Machine-learning estimates, not calculations

| Crystal | System | Method | Migration barrier [eV] |
|---|---|---|---|
| 3C-silicon carbide | diffusion of interstitial tantalum, +5 charge state | ML-predicted HSE06 hybrid DFT | 3.19 |